Machine-learning estimates, not calculations

Formula, Symmetry, System, Method, Remark, Result
A-type lanthana, -, Clᵢ–Hᵢ pair, ML-estimated DFT-HSE06, shallow levels aren't counted, E(2+/0) - E_VBM 2.37 eV
4H-SiC, P63mc, Sn on C's site next to a vacancy of Si, surrogate DFT-HSE06, shallow levels aren't counted, E(−/2−) - E_VBM 2.42 eV
2H-WSe2, P63/mmc, Cd on W's site next to F on Se's site, surrogate DFT-HSE06, shallow levels aren't counted, E(0/−) - E_VBM 0.35 eV
ordered Hf₀.₅Zr₀.₅O₂, Pc, "Ga_Zr–Crᵢ pair, chemically ordered alloy", ML-predicted DFT-HSE06, shallow levels aren't counted, E(0/−) - E_VBM 4.04 eV
monoclinic hafnia, P2₁/c, Ag_Hf–Ta_Hf pair, ML-estimated DFT-HSE06, shallow levels aren't counted, E(+/0) - E_VBM 0.69 eV
β-gallium(III) oxide, -, Be_Ga–Oᵢ pair, ML-predicted DFT-HSE06, shallow levels aren't counted, E(2+/+) - E_VBM 0.53 eV
zinc-blende ZnSe, F-43m, Sb on Zn's site next to a vacancy of Se, ML-DFT-HSE06, shallow levels aren't counted, E(+/−) - E_VBM 1.77 eV
rutile SnO2, P42/mnm, Cu on Sn's site next to Sb on Sn's site, ML-predicted DFT-HSE06, shallow levels aren't counted, E(−/2−) - E_VBM 1.88 eV
IGZO, P2/m, "Al_Ga–I_O pair, chemically ordered alloy", ML-DFT-HSE06, shallow levels aren't counted, E(3+/2+) - E_VBM 0.24 eV
3C-gallium(III) phosphide, -, Na_Ga–Nb_Ga pair, ML-predicted DFT-HSE06, shallow levels aren't counted, E(+/0) - E_VBM 0.04 eV
h-boron nitride, -, Ge_B–Si_B pair, ML-estimated DFT-HSE06, shallow levels aren't counted, E(−/2−) - E_VBM 4.58 eV
carbon, Fd3̄m, Va_C–Naᵢ pair, ML-predicted DFT-HSE06, shallow levels aren't counted, E(0/−) - E_VBM 2.44 eV